Surrogate-model predictions

With ML-estimated DFT-HSE06, we obtain for the Mn–Mn complex (Mn_Ga–Mn_Ga) in hexagonal GaN an association energy for Mn_Ga′ + Mn_Ga′ -> (Mn_Ga–Mn_Ga)′′ (positive means attraction) of -0.23 eV. Calculations on an interstitial vanadium atom adjacent to an interstitial Li atom in diamond cubic Si (Fd-3m, #227) with estimated DFT-HSE06 yield an association energy for Li_i^{•} + vanadium_i^{×} + e⁻ -> (Li_i–vanadium_i)^{×} (positive means attraction) of 0.65 eV. Calculations on the Nb–Fe complex (Nb_Zr–Fe_Zr) in m-ZrO2 with ML-predicted DFT-HSE06 yield an association energy for Fe_Zr^{×} + Nb_Zr^{•} -> (Fe_Zr–Nb_Zr)^{•} (positive means attraction) of 0.11 eV. Calculations on C on Al's site next to Fe on Al's site in alpha-Al2O3 (R-3c) with surrogate DFT-HSE06 yield an association energy for C_Al^{••} + Fe_Al^{•} -> (C_Al–Fe_Al)^{•••} (positive means attraction) of 0.14 eV. Calculations on the Mn–Y complex (Mn_i–Y_Zr) in ordered Hf0.5Zr0.5O2 (Pc, #7) (an ordered alloy) with ML-predicted DFT-HSE06 yield an association energy for neutral pair from neutral constituents (positive means attraction) of 3.36 eV. Calculations on Al on Ga's site next to N on O's site in beta-Ga2O3 (C2/m) with ML-DFT-HSE06 yield an association energy for Al_Ga^{×} + N_O^{••} -> (Al_Ga–N_O)^{••} (positive means attraction) of -0.32 eV. With surrogate DFT-HSE06, we obtain for Mn replacing Y neighboring Zn replacing Y in cubic yttrium oxide (Ia3̄, No. 206) an association energy for neutral pair from neutral constituents (positive means attraction) of 1.36 eV. With ML-predicted DFT-HSE06, we obtain for the C–Au complex (C_i–Au_Si) in zinc-blende Si0.5Ge0.5 (an ordered alloy) an association energy for neutral pair from neutral constituents (positive means attraction) of 0.95 eV. With ML-estimated DFT-HSE06, we obtain for interstitial F next to interstitial Li in diamond-cubic Ge (Fd-3m) an association energy for neutral pair from neutral constituents (positive means attraction) of 1.3 eV. Calculations on the Sn–P complex (Sn_B–P_N) in hexagonal BN with ML-estimated DFT-HSE06 yield an association energy for neutral pair from neutral constituents (positive means attraction) of 1.01 eV. Calculations on the Co–Te complex (Co_i–Te_O) in ferroelectric orthorhombic HfO2 with ML-estimated DFT-HSE06 yield an association energy for Fermi level at the host's own trapped hole's level (positive means attraction) of -2.74 eV. Calculations on the Mn–In complex (Mn_i–In_Al) in wurtzite AlN (P63mc, #186) with ML-DFT-HSE06 yield an association energy for neutral pair from neutral constituents (positive means attraction) of 0.15 eV.